Output of a DFT surrogate for materials that may not exist:

ML-HSE06 hybrid DFT gives ordered CoTe₀.₅Se₁.₅ (C2/m, monoclinic) a predicted energy gap of 0.0 eV.

ML-HSE06 hybrid DFT predicts that Ba₆SiO₈ (F4̄3m, cubic) has a predicted energy gap of 2.9 eV.

ML-HSE06 hybrid DFT predicts that ZrWMo₂O₈ (Cmc2₁, orthorhombic) has a predicted energy gap of 1.9 eV.

ML-GW (G₀W₀@HSE06) gives Y₂W₂O₇ (I4₁/a, tetragonal) a predicted energy gap of 1.2 eV.

ML-HSE06 hybrid DFT gives Na3TlF6 (R3) a predicted energy gap of 5.5 eV.

ML-G0W0 with spin-orbit coupling predicts that YSnSbO6 (P1) has a predicted energy gap of 4.9 eV.

ML-HSE06 hybrid DFT gives Zr₃SiC₂ (P6₃/mmc, hexagonal) a predicted energy gap of 0.0 eV.

ML-HSE06 hybrid DFT gives Ba₃PdNb₂O₉ (P3̄m1, trigonal) a predicted energy gap of 3.0 eV.

ML-DD-RSH-CAM gives La₃AgO₅ (P2₁/m, monoclinic) a predicted energy gap of 4.9 eV.

ML-DD-RSH-CAM with spin-orbit coupling predicts that Sr₃Zr₂Ti(BO₃)₆ (P1̄, triclinic) has a predicted energy gap of 7.0 eV.

ML-G0W0 with spin-orbit coupling gives ZrPtAl (C2, monoclinic) a predicted energy gap of 0.7 eV.

ML-HSE06 hybrid DFT gives FrGeO(PO₄) (C2/c, monoclinic) a predicted energy gap of 5.0 eV.

ML-GW (G₀W₀@r2SCAN) gives Sr₃InRuO₆ (R3̄c, rhombohedral) a predicted energy gap of 1.5 eV.

ML-PBE0 gives RaCaDy₄O₈ (Pmc2₁, orthorhombic) (remark: 4f levels left out) a predicted energy gap of 5.8 eV.

ML-HSE06 hybrid DFT gives Nd₃Si₂Te₈Br (C2/c, monoclinic) (remark: 4f levels left out) a predicted energy gap of 1.7 eV.

ML-HSE06 hybrid DFT predicts that NaLaCuH₅ (Ama2, orthorhombic) has a predicted energy gap of 2.1 eV.

ML-DD-RSH-CAM gives Li3Nb3TeO12 (P1) a predicted energy gap of 5.3 eV.

ML-HSE06 hybrid DFT gives CSO₃ClF₃ (P2₁/c, monoclinic) a predicted energy gap of 6.8 eV.

ML-HSE06 hybrid DFT predicts that FrKSn₂Sb₂ (P3m1, trigonal) has a predicted energy gap of 0.6 eV.

ML-HSE06 hybrid DFT gives KLa₃GeTe₃ (P1, triclinic) a predicted energy gap of 0.6 eV.

ML-HSE06 hybrid DFT predicts that In₂GaF₆ (Pnnm, orthorhombic) has a predicted energy gap of 1.1 eV.

an ML model of an optimally tuned hybrid with spin-orbit coupling predicts that Bi₂MoO₆ (I4̄m2, tetragonal) has a predicted energy gap of 3.6 eV.

ML-HSE06 hybrid DFT predicts that Zn₄H₂SeCl₄ (I4₁/amd, tetragonal) has a predicted energy gap of 4.7 eV.

ML-HSE06 hybrid DFT predicts that Sc5Cu4Au4 (I4/m) has a predicted energy gap of 0.0 eV.

ML-HSEsol gives Cu₇MgIn₈Te₁₆ (I4̄, tetragonal) a predicted energy gap of 0.0 eV.

an ML model of an optimally tuned hybrid with spin-orbit coupling predicts that Li4Ag2Sn3Ge3S12 (P212121) has a predicted energy gap of 3.0 eV.

ML-HSE06 hybrid DFT gives CoFeInS₄ (P4₁22, tetragonal) a predicted energy gap of 1.7 eV.

ML-HSE06 hybrid DFT gives Ca₂CoO₄ (Immm, orthorhombic) a predicted energy gap of 0.1 eV.

ML-HSE06 hybrid DFT predicts that ordered Mg₀.₅Cd₀.₅O₂ (Pc, monoclinic) has a predicted energy gap of 4.0 eV.

ML-HSE06 hybrid DFT gives Pb₂In(PO₄)(P₂O₇) (P2₁/c, monoclinic) a predicted energy gap of 5.7 eV.

ML-HSE06 hybrid DFT gives Fr₂KGa₃F₁₂ (R3̄m, rhombohedral) a predicted energy gap of 7.8 eV.

ML-HSE06 hybrid DFT gives Na₂MgCl₄ (Pbam, orthorhombic) a predicted energy gap of 6.4 eV.